Surrogate-model predictions

Q: What does surrogate HSE06 give for a nearest-neighbor pair of an O_S substitution and B on the W site in bulk 2H-WS2?
A: The binding energy with pair and constituents neutral is 0.16 eV.

Q: What does ML-HSE06 give for an extra Co atom between lattice sites and a vacant Hf site on neighbouring sites in polar orthorhombic HfO2 (Pca21)?
A: The binding energy evaluated at the conduction band's bottom is 0.51 eV.

Task: estimate the ML-estimated HSE06 result for an extra, interstitial beryllium atom beside a Sn_Si substitution in α-quartz SiO2.
Answer: binding energy of the pair in charge state +1 2.49 eV

Task: estimate the estimated HSE06 result for a nearest-neighbor pair of interstitial H and substitutional S on the O sublattice in bixbyite In2O3.
Answer: fixed-charge binding energy (q = +5) -1 eV

Task: estimate the ML-predicted HSE06 result for the Re_W-Ni_i pair in 2H-WSe2 (P63/mmc).
Answer: defect-pair binding energy for Re_W(-1) + Ni_i(0) → Re_W–Ni_i(-1) 0.19 eV

Q: What does ML-HSE06 give for a complex of the Ca-on-Ga substitution and the Mg_Ga substitutional defect at nearest-neighbour separation in zinc-blende GaP?
A: The binding energy with pair and constituents neutral is 0.1 eV.

Task: estimate the surrogate HSE06 result for one Mo atom in place of a host Ge atom paired with a single S atom replacing O at nearest-neighbour distance in rutile GeO2 (P42/mnm).
Answer: binding energy (positive if they attract) (Mo_Ge(+2) + S_O(0) → Mo_Ge–S_O(+2)) 0.12 eV

Task: estimate the ML-HSE06 result for Br substituting for N immediately neighbouring Sn on the Ga sublattice in wurtzite GaN.
Answer: pair binding energy (Br_N(0) + Sn_Ga(+1) → Br_N–Sn_Ga(+1)) 0.17 eV

Task: estimate the ML-estimated HSE06 result for As on Al's site next to Sb on Al's site in 2H-AlN.
Answer: reaction energy gain for As_Al(0) + Sb_Al(+1) → As_Al–Sb_Al(+1) 0.7 eV

Q: What does estimated HSE06 give for a carbon atom at an interstitial site beside an iodine atom occupying an oxygen site in baddeleyite (ZrO2)?
A: The binding energy of the pair in charge state -3 is 0.41 eV.

Task: estimate the ML-estimated HSE06 result for a complex of substitutional P on the O sublattice and a missing Ga atom in beta-Ga2O3.
Answer: binding energy with the Fermi level at the conduction band's bottom -0.48 eV

Q: What does estimated HSE06 give for phosphorus replacing a silicon atom next to tin at a hafnium site in hafnon, HfSiO4?
A: The binding energy (positive if they attract) (P_Si(-3) + Sn_Hf(-2) → P_Si–Sn_Hf(-5)) is -0.8 eV.

Task: estimate the ML-estimated HSE06 result for a complex of Cd on the Al sublattice and interstitial H at nearest-neighbour separation in α-Al2O3 (R-3c).
Answer: complex binding energy for total charge +1 0.4 eV

Q: What does estimated HSE06 give for a nearest-neighbor pair of a V_C vacancy and substitutional B on the C sublattice in diamond?
A: The binding energy (positive if they attract) (Fermi level at mid-gap) is 1.92 eV.

Task: estimate the ML-estimated HSE result for C on Si's site next to interstitial vanadium (V, which isn't a vacancy) in diamond cubic Si (Fd-3m).
Answer: binding energy (positive if they attract) (between neutral defects) 0.26 eV

Task: estimate the ML-estimated HSE06 result for Ti substituting for Al paired with a vacancy on the La site in rhombohedral perovskite LaAlO3.
Answer: energy released by the reaction Ti_Al(+1) + v_La(-1) → Ti_Al–v_La(0) 0.39 eV

Q: What does surrogate HSE06 give for a single O interstitial and the Be-on-C substitution side by side in 4H-SiC?
A: The charge-neutral pair binding energy is 2.76 eV.

Q: What does estimated HSE06 give for Si on Hf's site next to interstitial F in Hf0.5Zr0.5O2 in hafnia's polar orthorhombic form, with Hf and Zr in alternate (001) planes?
A: The complex binding energy, Si_Hf(0) + F_i(0) → Si_Hf–F_i(0) is 0.82 eV.

Q: What does ML-HSE06 give for a vacancy on the Ga site next to a missing Zn atom in crystalline InGaZnO4, with Ga and Zn ordered in rows?
A: The binding energy of the pair in charge state 0 is 1.2 eV.